Please note that all values here are machine-learned estimates of the indicated method's results, not actual calculations or measurements. Some random noise has been added.

At the surrogate DFT-HSE06 level, the association energy (positive means attraction) for neutral defects for La_Ge-B_Ge in zinc-blende SiGe (F4̄3m, compositionally ordered alloy) is 0.9 eV.
Evaluating the binding energy E_b (positive means attraction) for neutral pair from neutral constituents for Pt on a lattice site complexed with an Al interstitial defect in silicon (Si) with surrogate DFT-HSE06 gives 2.3 eV.
If you need the complex binding energy for neutral pair from neutral constituents (energy cost of separating the pair) for the C–La complex (C<sub>Ge</sub>–La<sub>Ge</sub>) in α-germanium, surrogate DFT-HSE06 gives 1.5 eV.
The surrogate DFT-HSE06 prediction for the cumulative binding energy of a cluster of three Sn and one In substituted next to a vacancy in diamond cubic Si (Fd$\bar{3}$m, cubic) (remark: all defects neutral) is 4.4 eV.
When one Hf atom in an interstitial position held at the dopant-decorated vacancy Si3V in Ge (germanium) is treated with surrogate DFT-HSE06, the capture energy (drop in energy on adding one neutral interstitial to the neutral cluster) is 3.59 eV.
For Br at a substitutional site next to Cl at a substitutional site in diamond cubic elemental silicon, the pair binding energy for neutral defects (> 0 is attractive) expected from surrogate DFT-HSE06 is about 2.7 eV.
With surrogate DFT-HSE06, the binding energy (neutral pair from neutral constituents, energy cost of separating the pair) for a cobalt interstitial next to a manganese interstitial (Coᵢ–Mnᵢ) in diamond cubic Si (#227) is 1.6 eV.
For the binding energy of the complex (> 0 is attractive) for neutral defects of the complex formed by iron on the germanium site and platinum on the germanium site in zinc blende Si₀.₅Ge₀.₅ (ordered alloy), surrogate DFT-HSE06 yields 0.2 eV.
